Crystal & Symmetry & Functional & Result \\
\hline
(1 2 1)-oriented AlGaPtYb surface & Pnma, no. 62 & an ML model of the study of adsorption in HSE06+D4 (starting from r2SCAN's structures) & O adsorption energy (HSE06+D4) -2.02 eV \\
(11$\bar{2}$0)-oriented As$_{2}$HfNi$_{2}$Y surface & P6$_{3}$/mmc, no. 194 & ML-r2SCAN & chlorine adsorption energy calculated with the r²SCAN functional -2.71 eV \\
(1 3 0)-oriented FeIr$_{2}$Si surface & Immm, no. 71 & ML-r2SCAN & *NH$_{3}$ adsorption energy ΔE from r2SCAN -1.05 eV \\
(0 0 1)-oriented HfNTi surface & P4/nmm, no. 129 & an ML model of the study of adsorption in HSE06 (starting from r2SCAN's structures) & OH adsorption energy (HSE06) -1.77 eV \\
(0 0 1)-oriented Ba$_{2}$Cu$_{3}$ surface & Cmcm, no. 63 & an ML model of the study of adsorption in HSE06+D4 (starting from r2SCAN's structures) & H adsorption energy (HSE06+D4) -0.61 eV \\
(3 0 1)-oriented CS$_{3}$Sc$_{4}$ surface & I4/mmm, no. 139 & ML-BEEF-vdW, on RPBE's structures & OOH adsorption energy (BEEF-vdW) 2.34 eV \\
(3 1 $\bar{2}$)-oriented C$_{2}$TaV$_{2}$ surface & C2/m, no. 12 & ML-r2SCAN & hydrogen adsorption energy calculated with the r²SCAN functional -0.90 eV \\
(1 1 0)-oriented AgDySe$_{2}$ surface & I4$_{1}$md, no. 109 & ML-RPBE & ΔE_Cl (RPBE) -0.28 eV \\
(2 0 1)-oriented Cr$_{3}$Rh$_{2}$ surface & P4/mbm, no. 127 & ML-r2SCAN & oxygen adsorption energy calculated with the r²SCAN functional -1.73 eV \\
(0001)-oriented GaSV$_{2}$ surface & P6$_{3}$/mmc, no. 194 & ML-r2SCAN & hydrogen adsorption energy calculated with the r²SCAN functional -1.04 eV \\
(10$\bar{1}$4)-oriented C$_{3}$GaTi$_{4}$ MAX phase surface & - & ML-RPBE & ΔE_C (RPBE) 1.44 eV \\
(10$\bar{1}$0)-oriented GeNi$_{3}$Zn$_{3}$ surface & R$\bar{3}$m, no. 166 & an ML model of the study of adsorption in HSE06+D4 (starting from r2SCAN's structures) & O adsorption energy (HSE06+D4) 0.32 eV \\
(0 0 1)-oriented CuTiV$_{2}$ surface & P4/nmm, no. 129 & ML-r2SCAN & *CO adsorption energy ΔE from r2SCAN -2.96 eV \\
(1 1 3)-oriented Mn$_{2}$Pt$_{5}$ surface & P4/mmm, no. 123 & ML-RPBE & ΔE_OH* (RPBE) 0.18 eV \\
(1 1 1)-oriented EuInLi$_{4}$ surface & F$\bar{4}$3m, no. 216 & ML-BEEF-vdW, on RPBE's structures & adsorption energy ΔE_H calculated with the BEEF-vdW functional -0.59 eV \\
(1 0 0)-oriented CuNi$_{6}$Pt$_{2}$ surface & P4$_{2}$/mnm, no. 136 & an ML model of the study of adsorption in HSE06+D4 (starting from r2SCAN's structures) & S adsorption energy (HSE06+D4) -2.35 eV \\
(1 1 1)-oriented Al$_{2}$MnSi$_{6}$Sr$_{12}$Ta surface & Immm, no. 71 & ML-r2SCAN & *NH$_{3}$ adsorption energy ΔE from r2SCAN -0.86 eV \\
(1 0 3)-oriented C$_{6}$La$_{3}$Nb$_{2}$ surface & I4/mmm, no. 139 & ML-r2SCAN & hydrogen adsorption energy calculated with the r²SCAN functional -1.18 eV \\
(0001)-oriented CaNi$_{6}$ScTi$_{4}$Zn$_{6}$ surface & P3m1, no. 156 & an ML model of the study of adsorption in HSE06 (starting from r2SCAN's structures) & HSE06 ΔE$_{ads}$(Cl) -2.49 eV \\
(0 0 1)-oriented H$_{2}$PdRb$_{6}$ surface & I4/mmm, no. 139 & ML-RPBE & ΔE_S (RPBE) -1.83 eV \\
(0 1 0)-oriented InPt$_{2}$Tb$_{2}$ surface & Cmmm, no. 65 & ML-r2SCAN & *OH adsorption energy ΔE from r2SCAN -1.91 eV \\
(1 0 0)-oriented Ag$_{5}$Ca$_{3}$Ga$_{6}$ surface & Immm, no. 71 & ML-RPBE & ΔE_N (RPBE) -0.18 eV \\
(1 1 1)-oriented O$_{7}$V$_{2}$Y$_{2}$ surface & Fd$\bar{3}$m, no. 227 & ML-RPBE & ΔE_OOH* (RPBE) 3.05 eV \\
(10$\bar{1}$0)-oriented Cu$_{6}$Rb$_{4}$S$_{2}$Se$_{3}$ surface & P31m, no. 157 & ML-RPBE & ΔE_H (RPBE) 0.76 eV \\